Within ML-r2SCAN, Ca6HfO8 in Fm-3m is found to have a shear elastic modulus of 74 GPa.

Within ML-r2SCAN, Li5Sr3ScPt12Be49Zn2 in Pmm2 is found to have a shear elastic modulus of 98 GPa.

Within ML-r2SCAN, Hf4O2N3 in R-3m is found to have a shear elastic modulus of 82 GPa.

Sc4Ru2PdSn in R-3m was studied in ML-r2SCAN, where its shear elastic modulus equals 41.5 GPa.